Rough figures, taken from calculations and perturbed at random

Task: estimate the approximate HSE06 result for F in place of one O atom paired with substitutional N on the O sublattice in monoclinic HfO2 [P21/c].
Answer: thermodynamic charge transition level (0/-1) from the valence band 5.41 eV